Estimates for ideal, clean interfaces

Within surrogate r²SCAN+rVV10, Fm-3m Au(100) on Pm-3m PrB6(111) is found to have a work of separation (WoS) of 1.84 J/m^2.

Within surrogate r²SCAN+rVV10, a film of NiAs(10-11) (P6₃/mmc) on Sr₂NI(0001) (R-3m) (remark: this method failed a lab check: work of separation) is found to have a work of separation (WoS) of 0.36 J/m^2.

Within surrogate r²SCAN+rVV10, Fddd TiSi2(010) on Pm-3m FeNi3(111) is found to have a work of separation (WoS) of 4.15 J/m^2.

a film of HgIn(10-14) (R-3m) on Cu₂CdSiS₄(010) (Pmn2₁) was studied in surrogate r²SCAN+rVV10 (remark: this method failed a lab check: work of separation), where its work of separation (WoS) equals 0.58 J/m^2.

Within surrogate r²SCAN+rVV10, a film of HoS(100) (Fm-3m) on RbBr(100) (Fm-3m) (remark: this method failed a lab check: work of separation) is found to have a work of separation (WoS) of 0.39 J/m^2.

Within surrogate r²SCAN+rVV10, a film of Co₂MnAl(111) (Fm-3m) on MgAg(100) (Pm-3m) is found to have a work of separation (WoS) of 3.06 J/m^2.

C2/m TaSb2(001) on R-3m MgB9N(10-11) was studied in surrogate r²SCAN+rVV10 (remark: this method failed a lab check: work of separation), where its work of separation (WoS) equals 3.31 J/m^2.

Within surrogate r²SCAN+rVV10, a film of Mo₃Te₄(10-11) (R-3) on TiO₂(110) (P4₂/mnm) (remark: this method failed a lab check: work of separation) is found to have a work of separation (WoS) of 0.27 J/m^2.